{"formula": "amorphous Si0.5Al0.38Y0.12O1.75", "xc": "ML-HSE", "remark": "a learned potential made the glass", "predicted gap with tail states [eV]": 5.7}
{"formula": "GdK3As2S8", "sg": "C2/c", "xc": "ML-HSE", "predicted band gap [eV]": 2.8}
{"formula": "CaGa2Se4", "sg": "Fddd", "case": "(011) surface, from the bulk band edges", "xc": "ML-HSE", "ionization potential [eV]": 6.6}
{"formula": "AgInC2O6", "sg": "R-3", "xc": "ML-r2SCAN+rVV10", "electron effective mass [m_e]": 0.7}
{"formula": "Sr3Cu3P4O16(100) surface", "sg": "C2/c", "xc": "ML-r²SCAN", "ionization potential [eV]": 5.9}
{"formula": "Ni3Sn4 deposited on AlGaAs2(110)", "xc": "ML-r2SCAN with HSE06 band edges", "remark": "this method failed a lab check", "electron barrier [eV]": 1.0}
{"formula": "Si2OP2", "sg": "Cmc21", "xc": "ML-r²SCAN", "remark": "without LO-TO splitting", "highest zone-center phonon [cm-1]": 826}
{"formula": "In5Pt3Mg", "sg": "C2/c", "xc": "ML-r²SCAN", "bulk modulus [GPa]": 101}